Machine-learned estimates follow: all values approximate what the named method would give, and none is a calculation or measurement. Some random noise has been added.

Note that the estimated r2SCAN interface segregation energy (referenced to the dopant inside the semiconductor, negative if the best interface site attracts it) for Cu at an interstitial site at the junction of Zr5Ge3 (Mn5Si3 type) and Ge(110) (remark: an idealized interface) is about -1.9 eV.
For the segregation energy (best interface site versus semiconductor bulk, negative values favour pile-up) of substitutional As sitting between the LaC2 film and the Si(001) surface (remark: an idealized interface), estimated r2SCAN yields -1.39 eV.
With estimated r2SCAN, the interface segregation energy for an interstitial Ni atom at the Ge(110) face beneath a layer of CoSi2 (remark: an idealized interface) is -1.53 eV.
The table lists the estimated r2SCAN best-site segregation energy (interface minus semiconductor interior) for one Li atom in an interstitial position at the boundary between Si(110) and a film of HfGe (FeB type) (remark: an idealized interface) as about -0.5 eV.
Using estimated r2SCAN, we find that the dopant segregation energy for Pd at an interstitial site at the interface between Rh2Si (Co2Si type) and Si(110) (remark: an idealized interface) is about -1.54 eV.
When Mo2C (ζ-Fe2N type) on SiGe(001) with the Pd interstitial at the interface (remark: an idealized interface) is treated with estimated r2SCAN, the interface segregation energy (lowest-energy interface site minus semiconductor bulk site) is -1.6 eV.
Our estimated r2SCAN estimate of the segregation energy for a substitutional Mg atom at the PtGe/Si(111) interface (remark: an idealized interface) is about -2.6 eV.
